Al3Au11CuMg in P4mm was studied in ML-r2SCAN, where its ρλ product along the least favorable axis equals 14.2 ×10⁻¹⁶ Ω m².